# Values estimated by a neural network for real and hypothetical materials (not first-principles results)

At the ML-r2SCAN+rVV10 level, triclinic SI2O in P-1, #2 shows a hole effective mass of 1.24 m0.
According to ML-HSE06 on a learned potential's paths, Bi vacancy (Va_Bi) diffusion in β-bismuth niobate (ion charge: 2, path: the easiest) has a migration energy barrier of 2.06 eV.
According to ML-r2SCAN+D3, amorphous Sb13Si87 (remark: a learned potential made the glass) has an E_form of -0.33 eV per atom.
At the ML-r2SCAN with hybrid band edges level, a film of a-Sm2O3 on 1L WSe2 (remark: a learned potential made the glass; this method failed a lab check; 4f levels left out) shows a conduction band offset ΔE_c (positive if lower in WSe2) of 2.47 eV.
At the ML-r2SCAN+rVV10 level, amorphous Ga0.35Sn0.33Zn0.2Al0.12O1.56 (remark: a learned potential made the glass) shows a mass density of 5.65 g/cm³.
According to ML-r2SCAN+U, monoclinic CoBi2O10P2 in P21/c, #14 (at 300 K) has a lattice thermal conductivity κ_pure of isotopically pure material of 1.68 W/mK.
At the ML-HSE level, K2MoO2Se2 in Pccn shows an optical permittivity ε_opt of 3.68.
At the ML-r²SCAN level, MnOsAl3 in I4mm shows an unscreened plasma frequency of 2.77 eV.
According to ML-r2SCAN+U and HSE06, Nd4LuRuO9 in P21 has a static dielectric constant ε_0 of 18.6.
At the ML-r2SCAN+rVV10 level, a film of Ga(010) on Ni2B(112) (remark: this method failed a lab check) shows a work of interfacial separation per unit area of 3.03 J/m2.
At the ML-r2SCAN+rVV10 with HSE06 band edges level, the HfTe2–1L HfSe2 interface (remark: this method failed a lab check) shows a φ_Bn of 0.26 eV.
At the ML-r2SCAN+rVV10 level, monoclinic sodium chromium tin selenide (NaCrSnSe4) in Pm, #6 shows an estimated energy gap of 0.64 eV.
At the ML-r²SCAN level, N in Pt at 900 K shows a grain-boundary segregation free energy ΔG_seg of -0.31 eV.
At the ML-r2SCAN+rVV10 level, Im-3m Cr(111) on top of Cmce Ta3I7(110) (remark: this method failed a lab check) shows an interface separation energy of 0.98 J/m2.
According to ML-r²SCAN, Ti alloyed with Cl (T = 650 K) has a grain-boundary segregation free energy ΔG_seg of -0.38 eV.
At the ML-r2SCAN+rVV10 level, I4/mcm Ta2Ni(211) on top of Pmc21 AlGaN2(100) [wurtzite (11-20)] (remark: this method failed a lab check) shows an interface separation energy of 3.32 J/m2.
At the ML-evGW0 level, monoclinic hafnium tantalum nitride (HfTaN3) in C2/m, #12 shows an estimated energy gap of 2.08 eV.
According to ML-r²SCAN, hexagonal InSc4N2S(11-21) in P-6m2, #187 has a surface energy of 1.40 J/m2.
At the ML-HSE level, the (001) surface of N4Te3S in P2/c (from the bulk band edges) shows an ionisation energy of 5.36 eV.
According to ML-r²SCAN, amorphous SiO2/HfO2 with a mixed-oxide dipole layer (75% Rb, 25% Al) (remark: a learned potential made the glass; this method failed a lab check; the HfO2 is largely crystalline) has a V_t shift of -1.631 V.
At the ML-r2SCAN+rVV10 level, P63/mmc Zn(0001) on top of P-6m2 WC(11-20) (remark: this method failed a lab check) shows an interface separation energy of 2.74 J/m2.
According to ML-PBEsol + SOC, trigonal intermetallic Zr2Ta2GaFe in P-3m1, #164 has a ρ(300 K) of 62 micro-ohm cm.
According to an ML model of a dielectric-dependent hybrid + SOC, the interface of β-AlGaO3 with β-Al0.25In0.25Ga1.5O3, (010) orientation, at the in-plane lattice constant of β-Al0.75Ga1.25O3 (remark: this method failed a lab check) has a valence band offset ΔE_v (positive if lower in β-Al0.25In0.25Ga1.5O3) of -0.06 eV.
At the ML-r²SCAN level, the (33-1) surface of LiSi6N4 in Cc shows an ionisation energy of 4.68 eV.
According to ML-r2SCAN+rVV10, monolayer BiOBr on Sn(100) has an unrelaxed interfacial cleavage energy of 0.28 J/m2.
According to ML-r2SCAN+rVV10 with HSE06 band edges, P63/mmc Ru(0001) deposited on Fm-3m CaO(100), fit 2 (remark: this method failed a lab check) has a φ_Bn of 2.60 eV.
At the ML-r2SCAN with HSE06's shift level, amorphous lanthanum yttrium strontium oxynitride (Y/(La+Y+Sr) = 0.4, Sr/(La+Y+Sr) = 0.15, N/(N+O) = 0.39) (remark: a learned potential made the glass; this method failed a lab check) shows an estimated optical band gap (Tauc) of 2.77 eV.
At the ML-r²SCAN level, orthorhombic La2HAsO2 in Cmcm, #63 (remark: without LO-TO splitting) shows a highest optical phonon frequency at Γ of 1937 cm-1.
At the ML-r²SCAN level, amorphous S oxynitride with 81% N (remark: a learned potential made the glass) shows a static dielectric constant ε_0 of 6.71.
According to ML-r2SCAN+rVV10 with HSE06 band edges, a Cd atom occupying a Te lattice site in hexagonal potassium chromium telluride (KCr3Te3) in P63/m, #176 (in the growth that favours it most) (remark: further charges may be stable) has a ΔH_f (E_F = E_VBM + E_g/2) of 2.12 eV.
According to ML-r2SCAN+rVV10, hexagonal AgLa3SiSe7 in P63, #173 has a hole effective mass of 1.28 m0.
At the ML-r²SCAN level, tetragonal intermetallic VCrMn in P4mm, #99 shows an unscreened plasma frequency of 3.57 eV.